formula	space group	functional	interband ε2 (3 eV)
Al1 Tb1	Pm-3m, cubic	ML-DFT (r2SCAN)	16
Au4Hg2Cd3	I4/mmm	ML-DFT (r2SCAN)	5.9
ScCo4Al3	P4/mmm	ML-DFT (r2SCAN)	13
Ga3 Ir2 Y2	C2/m, monoclinic	ML-DFT (r2SCAN)	12
Sc5SbSe5	P21/m	ML-DFT (r2SCAN)	8
Al4 Fe1 La1	P21/m, monoclinic	ML-DFT (r2SCAN)	18
Ge4 Hf3 Sc2	Pnma, orthorhombic	ML-DFT (r2SCAN)	13
Bi5 In5 Sb1 Si4	P2/c, monoclinic	ML-r²SCAN+rVV10	14
Co1 Cu3 La3 Sr1	Pmmm, orthorhombic	ML-DFT (r2SCAN)	9
Ag6 Cu1 Sn1	P-1, triclinic	ML-DFT (r2SCAN)	6.4
Ag1 Sb2 Ta4	R-3m, rhombohedral	ML-r²SCAN+rVV10	16
Mg12 Nb4 Y3 Zn2	C2221, orthorhombic	ML-DFT (r2SCAN)	12
YZrZn4Ga2Ni2	C2/m	ML-DFT (r2SCAN)	15
LaYMg	Cmcm	ML-DFT (r2SCAN)	9
Au2 Ga1 Pd1	Fmmm, orthorhombic	ML-DFT (r2SCAN)	11
Sb4 Sn1 Zn3	I-42m, tetragonal	ML-DFT (r2SCAN)	11